Surrogate-model predictions

According to estimated r2SCAN+rVV10, P6_3/mmc V2AlC (0001) on Pm-3n V3Sn (100) has a work of separation of 4.61 J/m².
According to estimated r2SCAN+rVV10, P-6m2 NbN (10-10) on R32 Ni3Se2 (10-11) has a work of separation of 1.29 J/m².
At the estimated r2SCAN+rVV10 level, Pm-3m KHgF3 (110) on Pnma GdScO3 (001) shows a work of separation of 2.31 J/m².
According to estimated r2SCAN+rVV10, P-3m1 CaZn2P2 (10-11) on R-3 BaSnF6 (11-20) has a work of separation of 0.43 J/m².
According to estimated r2SCAN+rVV10, Pm-3m CsHgF3(100) on P63mc CdSe(11-20) has a work of separation of 0.97 J/m².
At the estimated r2SCAN+rVV10 level, P-3m1 ZrS2 (0001) on Pnma Rb2ZnCl4 (001) shows a work of separation of 0.21 J/m².
According to estimated r2SCAN+rVV10, R-3c InF3(01-12) on R-3m Bi2GeTe4(0001) has a work of separation of 0.28 J/m².
At the estimated r2SCAN+rVV10 level, R-3m MoB2(10-14) on Immm Na2PtO2(011) (remark: this method failed a lab check: work of separation) shows a work of separation of 0.97 J/m².
At the estimated r2SCAN+rVV10 level, Im-3m Nb (100) on Pnma SrGd2O4 (001) (remark: this method failed a lab check: work of separation) shows a work of separation of 2.59 J/m².
At the estimated r2SCAN+rVV10 level, Pd(001) on WSi-ended W5Si3(110) (W5Si3 structure) (remark: this method has passed no lab check, and failed one on pairs that react) shows a work of separation of 4.78 J/m².
At the estimated r2SCAN+rVV10 level, Fm-3m TiC (100) on P6_3/mmc LiO (10-10) (remark: this method failed a lab check: work of separation) shows a work of separation of 1.05 J/m².
At the estimated r2SCAN+rVV10 level, P6/mmm SrAg5 (10-10) on I-42d SiO2 (110) (remark: this method failed a lab check: work of separation) shows a work of separation of 2.07 J/m².